Estimates, from a fitted model

For each compound: ML-estimated Debye temperature [K]; ML-estimated thermal conductivity [W/mK]; ML-estimated modulus of elasticity [GPa]; ML-estimated indentation hardness [gigapascals]
R-3m Ce<sub>0.92</sub>Ho<sub>0.08</sub> = 136 7.4 34.5 0.359
LaOs4Sn12 = 258 4.8 131 4.51
GeB<sub>2</sub>Mo<sub>5</sub> = 484 22 361 15.9
HfBr4 = 118 0.9 17.1 0.69
RuNb<sub>3</sub> = 393 32 244 6.0
Zr<sub>3</sub>S<sub>5</sub> = 334 12 96 4.10
P-1 Ho17NiIr5O16 = 329 2.8 171 9.3
Tm<sub>4</sub>Sb<sub>3</sub> = 217 3.8 94 3.28
As12Ir4Sm = 318 4.0 187 8.4
Rh<sub>4</sub>NdSb<sub>12</sub> = 255 3.2 126 5.1
Ba0.18K0.82SbO3 = 434 2.8 131 4.29
V<sub>0.21</sub>Ta<sub>0.79</sub> = 254 29 168 2.59
Mo0.93Fe0.07 = 451 58 313 4.28
Fe<sub>5</sub>Gd<sub>3</sub>S<sub>12</sub> = 294 2.4 77 2.53
DyCo1.3Ru0.7 = 243 11 106 5.5
IrScGa<sub>3</sub> = 281 11 154 5.6
LiSi2Rh = 465 18 175 7.7
La<sub>0.52</sub>Gd<sub>0.48</sub> = 154 9 44.1 0.57
Fe<sub>3</sub>In<sub>2</sub>Si<sub>3</sub> = 435 4.9 193 6.3
Zr<sub>4</sub>Nd<sub>3</sub>O<sub>4</sub> = 329 13 146 6.6
CdZn<sub>3</sub>GeAs<sub>4</sub> = 272 1.8 86 4.06
CuTe<sub>3.9</sub>Ir<sub>2</sub>S<sub>0.1</sub> = 160 3.4 66 2.97
LaPdGe3 = 278 24 110 3.43
Ni<sub>6</sub>GeMo<sub>6</sub> = 457 9 298 11.0